Estimates for ideal, clean interfaces

crystal, theory, W_sep [J m-2]
F-43m SiC(110) on R-3m CaCN2(01-12), surrogate r2SCAN+rVV10, 1.05